Note: every value here is a machine-learned estimate of the named method's result; none was calculated or measured. Some random noise has been added.

Estimated r2SCAN+rVV10 | the interface between Au(001) and OsO2(110) (rutile structure) containing 3.7 atoms of S per square nanometre (remark: this method has passed no lab check, and failed one on pairs that react) | relaxed work of separation (impurity left on the energetically preferred surface) | 1.0 J/m2
Density functional theory with estimated r2SCAN+rVV10 puts the relaxed work of adhesion for a film of AgMg(110) on orthorhombic perovskite-type LaScO3(100) with C at a dose of 5.5e14 cm^-2 at the interface (remark: this method failed a lab check: a work of adhesion's change between two substrates) at 1.0 J/m2.
Property: relaxed work of separation (cost per unit area of detaching the film, with the impurity on the more favourable face); system: W(110)/Ti2N(111) (anti-rutile structure) with B at 0.87 monolayer coverage between film and substrate (remark: this method has passed no lab check, and failed one on pairs that react); estimated r2SCAN+rVV10 value: 3.72 J/m².
Going by estimated r2SCAN+rVV10, the relaxed separation work for the Sn(100)/Ga-ended Ti2GaC(0001) (211 MAX structure) junction incorporating S impurities at 1.0e15 cm⁻² (remark: this method has passed no lab check, and failed one on pairs that react) should be 0.7 J/m2.
Estimated relaxed work of adhesion for the In(101)/VN(001) (rock salt structure) interface with 2.2 B atoms per square nanometre (remark: this method has passed no lab check, and failed one on pairs that react) (estimated r2SCAN+rVV10): 1.60 J/m2.
Estimated r2SCAN+rVV10 puts the relaxed work of adhesion for an interface holding 7.8 atoms of B per square nanometre between Mo(110) and TaN-ended Ta2N(11-21) (ε-Fe2N structure) (remark: this method has passed no lab check, and failed one on pairs that react) at 5.1 J/m2.
For the relaxed work of separation (impurity left on the energetically preferred surface) for an interface holding a sheet density of 2.2e14 P atoms per cm² between Nb(110) and LiYF4(101) (scheelite structure) (remark: not checked against measurements), the estimated r2SCAN value is 0.5 J/m2.
Result for the Fe(110)/Pt-ended delafossite-type PtCoO2(0001) junction incorporating B at a dose of 8.8e14 cm^-2 (remark: this method has passed no lab check, and failed one on pairs that react), estimated r2SCAN+rVV10 level, impurity-modified work of separation: 5.47 J/m².
At the estimated r2SCAN level, the relaxed separation work for TiAl(101) on Ti-ended Ti5Si3(10-11) (Mn5Si3 structure) with 2/3 ML of N where the two meet (remark: not checked against measurements) is 2.6 J/m².
The estimated r2SCAN+rVV10 functional places the separation energy per unit area (after relaxation, impurity kept on the side that minimizes the energy) for a film of CuAu(101) on Ti-ended aluminium diboride-type TiB2(0001) with 10.5 atoms of H per square nanometre at the interface (remark: this method has passed no lab check, and failed one on pairs that react) at 2.0 J/m².
Note on Au(111)/Ti-ended 211 MAX-type Ti2SC(0001) with C at an areal density of 11.3 nm^-2 between film and substrate (remark: this method has passed no lab check, and failed one on pairs that react): relaxed work of separation (cost per unit area of detaching the film, with the impurity on the more favourable face) with estimated r2SCAN+rVV10 is 0.96 J/m2.
With estimated r2SCAN, the work of separation for Na(110) on OsB2(110) (ruthenium diboride structure) with Si at a dose of 1.1e15 cm^-2 trapped beneath the film (remark: not checked against measurements) is 1.2 J/m².
Here the relaxed separation energy per unit area for the Sr(001)-on-LaScO3(100) (orthorhombic perovskite structure) interface carrying Ti impurities at 1.3e15 cm⁻² (remark: this method failed a lab check: a work of adhesion's change between two substrates) is given by estimated r2SCAN+rVV10 as about 1.6 J/m2.
We consider a layer of Ir(111) on a substrate of Ru-ended RuSi(111) (caesium chloride structure) with 4.6 atoms of O per square nanometre sandwiched between them (remark: not checked against measurements), for which the estimated r2SCAN impurity-modified work of separation is 2.2 J/m2.
For the Co(0001)/ζ-Fe2N-type Mo2C(101) interface with 2/3 ML of B (remark: not checked against measurements), the estimated r2SCAN relaxed work of adhesion is about 4.6 J/m2.
Using estimated r2SCAN+rVV10, we find that the work of adhesion (energy per area to part the interface into relaxed surfaces, leaving the impurity where the energy is lower) for a layer of NiAl(110) on a substrate of anti-rutile-type Ti2N(110) with N at an areal density of 12.7 nm^-2 sandwiched between them (remark: this method has passed no lab check, and failed one on pairs that react) is 2.0 J/m².
